Estimates, from a fitted model

# ML-estimated bulk modulus K [gigapascals]
Ca2NdTaO6, 143
NaTe0.01N2.99, 17.8
Er2Zr2O7, 171
B7Sn2H9N2, 17.0
Mn0.7Zn0.3N0.8, 141
Rb2SBr6 (Fm-3m, No. 225), 15.8
Fe0.01Cr1.99O3, 233
Fe6Gd3Sn5 (Immm, No. 71), 79
Ag0.63Sb0.37, 70
Ta0.3W0.7B, 342
CeGd2, 30.3
Ta2InC, 206
Lu2Zr3N6, 186
Al0.23Fe0.77S2H, 43.0
NaH3C4N2O, 17.6
ErSb2Se2Br5, 21.9
MoIn2WO9, 114
Fe8Co, 158
Ca2TiC2N4, 74
CrTaS4 (P42/mnm), 51
TiGe, 135
Y2Si4Sb6C, 59
Fe0.01Co0.99F2, 106
Si4N15, 34.8
Y2Tl8Co, 58
ZrC0.9118N0.0282, 224
La3HfCu3Te9, 48.4
LuMo6S2.8Se5.2, 80
NiO2, 75
Pr2CoO4, 134
CeNa8O6, 58
CuGe2As3, 74